Machine-learning estimates, not calculations

compound  functional  remark  work of separation [J/m²]
orthorhombic ZrGe₂(010)/tetragonal LaCuOS(101)  ML-predicted r2SCAN+rVV10  this method failed a lab check: work of separation  1.76
cubic FeCo(110)/orthorhombic Sr₂Ta₂O₇(010)  ML-predicted r2SCAN+rVV10  this method failed a lab check: work of separation  1.06